Estimates for ideal, clean interfaces

## hexagonal Zn(0001)/zinc-blende BeTe(111)A interface
ML-estimated r2SCAN+rVV10 results
remark: this method failed a lab check: work of separation
ideal work of separation: 0.48 J/m²

## hexagonal Zr(10-11)/orthorhombic BaZnOS(110) interface
ML-estimated r2SCAN+rVV10 results
remark: this method failed a lab check: work of separation
ideal work of separation: 3.04 J/m²

## bcc Cs(110)/hexagonal MgB2(10-11) interface
ML-estimated r2SCAN+rVV10 results
ideal work of separation: 0.7 J/m²

## TiSi2(010) [Cmcm]/spinel MgIn2S4(100) interface
ML-estimated r2SCAN+rVV10 results
remark: this method failed a lab check: work of separation
ideal work of separation: 1.63 J/m²

## P21/c Pt5Se4(001) on P42/mnm SnO2(100)
ML-estimated r2SCAN+rVV10 results
remark: this method failed a lab check: work of separation
ideal work of separation: 0.64 J/m²

## cubic Pd3Sn(111)/rhombohedral NiS(11-20) interface
ML-estimated r2SCAN+rVV10 results
ideal work of separation: 1.69 J/m²

## γ-Sr2GeSe4(100)/cubic GaSb(110) interface
ML-estimated r2SCAN+rVV10 results
ideal work of separation: 0.63 J/m²

## fcc Cu(111)/tetragonal Ti5Te4(110) interface
ML-estimated r2SCAN+rVV10 results
ideal work of separation: 1.48 J/m²

## tetragonal Sr2Nb5O9(001)/orthorhombic LaAsTe(101) interface
ML-estimated r2SCAN+rVV10 results
remark: this method failed a lab check: work of separation
ideal work of separation: 1.17 J/m²

## orthorhombic Y3Ge4(001)/orthorhombic SrSn(001) interface
ML-estimated r2SCAN+rVV10 results
ideal work of separation: 0.98 J/m²

## cubic ZrRh3(100)/rutile RuO2(110) interface
ML-estimated r2SCAN+rVV10 results
ideal work of separation: 3.58 J/m²

## orthorhombic SrNbO3(010)/orthorhombic BaZnOS(010) interface
ML-estimated r2SCAN+rVV10 results
remark: this method failed a lab check: work of separation
ideal work of separation: 0.88 J/m²

## rhombohedral PdCoO2(01-12)/orthorhombic Ag2GeS3(100) interface
ML-estimated r2SCAN+rVV10 results
remark: this method failed a lab check: work of separation
ideal work of separation: 0.74 J/m²

## Cu3Au(111) on KCl(001) (rock salt structure)
ML-estimated r2SCAN+rVV10 results
remark: this method failed a lab check: a work of adhesion's change between two substrates
ideal work of separation: 0.39 J/m²

## cubic GaP(100)/tetragonal InGaP2(001) [zincblende (100)] interface
ML-estimated r2SCAN+rVV10 results
ideal work of separation: 2.21 J/m²

## hexagonal Re(0001)/fcc Co(110) interface
ML-estimated r2SCAN+rVV10 results
ideal work of separation: 4.8 J/m²

## I41md NbAs(001) on I4/mcm Nb5Si3(110)
ML-estimated r2SCAN+rVV10 results
ideal work of separation: 5.13 J/m²

## hexagonal YB2(10-10)/orthorhombic Ca2Sn(001) interface
ML-estimated r2SCAN+rVV10 results
remark: this method failed a lab check: work of separation
ideal work of separation: 2.34 J/m²

## cubic HfPdSn(100)/tetragonal MgF2(110) interface
ML-estimated r2SCAN+rVV10 results
ideal work of separation: 0.78 J/m²

## orthorhombic CoB(110)/cubic MgAl2O4(110) interface
ML-estimated r2SCAN+rVV10 results
remark: this method failed a lab check: work of separation
ideal work of separation: 1.54 J/m²

## hexagonal MnTe(0001)/rhombohedral UO2F2(0001) interface
ML-estimated r2SCAN+rVV10 results
ideal work of separation: 0.35 J/m²

## orthorhombic SrZnO2(001)/cubic BP(111)A interface
ML-estimated r2SCAN+rVV10 results
ideal work of separation: 2.56 J/m²

## P6/mmm YSi2(10-10) on F-43m CdTe(100)
ML-estimated r2SCAN+rVV10 results
remark: this method failed a lab check: work of separation
ideal work of separation: 0.45 J/m²

## Ag(001) on TaC(110) (rock salt structure)
ML-estimated r2SCAN+rVV10 results
remark: this method has passed no lab check, and failed one on pairs that react
ideal work of separation: 2.5 J/m²